Estimated by a model fitted to DFT

Within surrogate r2SCAN+rVV10, cubic Ni₃Ge(110)/sillenite-type Bi₁₂GeO₂₀(110) (remark: this method failed a lab check: work of separation) is found to have a work of separation per unit area of 1.69 J/m^2.
orthorhombic Ru₂Si(001)/B2 NdZn(100) was studied in surrogate r2SCAN+rVV10, where its work of separation per unit area equals 3.65 J/m^2.
fluorite-type DyH₂(111)/cubic ScPd₃(111) was studied in surrogate r2SCAN+rVV10, where its work of separation per unit area equals 2.4 J/m^2.
orthorhombic ZrSi(010)/cubic LuPd(100) was studied in surrogate r2SCAN+rVV10, where its work of separation per unit area equals 2.78 J/m^2.
cubic ZrRh₃(100)/cubic LaRu₂(100) was studied in surrogate r2SCAN+rVV10, where its work of separation per unit area equals 4.24 J/m^2.
Within surrogate r2SCAN+rVV10, Pnma SnSe(100) on Fm-3m KCl(110) is found to have a work of separation per unit area of 0.27 J/m^2.
Within surrogate r2SCAN+rVV10, tetragonal Ta₂Ni(101)/tetragonal MoO₂(001) is found to have a work of separation per unit area of 3.88 J/m^2.
Within surrogate r2SCAN+rVV10, monoclinic HfTe₃(001)/hexagonal Tm(101̄0) is found to have a work of separation per unit area of 2.16 J/m^2.